According to ML-r2SCAN on a learned potential's paths, V_Se migration in Ni3SnSe2S2 (C2) (path: the easiest) has a diffusion barrier of 0.99 eV.
At the ML-r2SCAN on a learned potential's paths level, nickel interstitial migration in HoNi2Si2 (I4/mmm) (path: the easiest) shows a diffusion barrier of 0.85 eV.
At the ML-HSE06 on a learned potential's paths level, V_Al migration in aluminum niobate (C2/m) (ion charge: 3, path: the easiest) shows a diffusion barrier of 1.81 eV.
At the ML-r2SCAN on a learned potential's paths level, V_N migration in La2CdN (Cmcm) (path: the easiest) shows a diffusion barrier of 1.63 eV.
According to ML-r2SCAN on a learned potential's paths, V_O migration in Zr8W16O63Te (R3) (ion charge: -2, path: the easiest) has a diffusion barrier of 1.06 eV.
At the ML-HSE06 on a learned potential's paths level, O migration by the vacancy mechanism in Ca3Sc2O5S (P4/mmm) (charge: -2, path: the easiest) shows a diffusion barrier of 0.59 eV.
According to ML-HSE06 on a learned potential's paths, V_O migration in As3AlO6 (R-3) (ion charge: -2, path: the easiest) has a diffusion barrier of 0.83 eV.
At the ML-r2SCAN on a learned potential's paths level, sulfur interstitial migration in CsY7S8 (P-3m1) (path: the easiest) shows a diffusion barrier of 1.06 eV.
At the ML-r2SCAN on a learned potential's paths level, V_Sb migration in Sb3O3(PO4) (R3m) (ion charge: 3, path: the easiest) shows a diffusion barrier of 1.23 eV.
According to ML-HSE06 on a learned potential's paths, V_S migration in CsSrInS3 (Pbam) (ion charge: -2, path: the easiest) has a diffusion barrier of 0.67 eV.
According to ML-r2SCAN on a learned potential's paths, gallium interstitial migration in InGa7Co7Cu (P-6) (path: the easiest) has a diffusion barrier of 0.55 eV.
At the ML-r2SCAN on a learned potential's paths level, V_Co migration in GeCo7 (P-6m2) (path: the easiest) shows a diffusion barrier of 0.79 eV.
According to ML-r2SCAN on a learned potential's paths, V_Ba migration in Ba4In3Sn (Pmm2) (path: the easiest) has a diffusion barrier of 0.69 eV.
At the ML-HSE06 on a learned potential's paths level, Li migration by the vacancy mechanism in LiMgGaTe2Se (P21) (charge: 1, path: the easiest) shows a diffusion barrier of 0.58 eV.
According to ML-r2SCAN+U+rVV10 on a learned potential's paths, O migration by the vacancy mechanism in NiO2 (P-3m1) (charge: -2, path: the easiest) has a diffusion barrier of 2.61 eV.
According to ML-r2SCAN+rVV10 on a learned potential's paths, V_Se migration in manganese diselenide (P-3m1) (path: the easiest) has a diffusion barrier of 1.29 eV.
At the ML-r2SCAN on a learned potential's paths level, V_C migration in GeC3 (P-4m2) (path: the easiest) shows a diffusion barrier of 1.17 eV.
According to ML-r2SCAN+rVV10 on a learned potential's paths, bismuth interstitial migration in Bi2Se2S (R-3m) (ion charge: 3, path: the easiest) has a diffusion barrier of 1.16 eV.
According to ML-HSE06 on a learned potential's paths, Ba migration by the vacancy mechanism in Ba2PtTeO6 (P21/c) (charge: 2, path: the easiest) has a diffusion barrier of 1.89 eV.
According to ML-HSE06 on a learned potential's paths, barium interstitial migration in Ba4TeTh3O12 (I4mm) (ion charge: 2, path: the easiest) has a diffusion barrier of 0.53 eV.
According to ML-r2SCAN on a learned potential's paths, selenium interstitial migration in Zr7SnO8Se8 (R3) (ion charge: 1, path: the easiest) has a diffusion barrier of 0.48 eV.
At the ML-r2SCAN on a learned potential's paths level, Al migration by the vacancy mechanism in Mn4Al11 (P-1) (path: the easiest) shows a diffusion barrier of 0.57 eV.
According to ML-HSE06 on a learned potential's paths, nickel interstitial migration in nickel aluminate (P6322) (ion charge: 2, path: the easiest) has a diffusion barrier of 1.14 eV.
According to ML-r2SCAN on a learned potential's paths, V_O migration in ordered In1.5Al0.5O3 (Ia-3) (ion charge: -2, path: the easiest) has a diffusion barrier of 0.90 eV.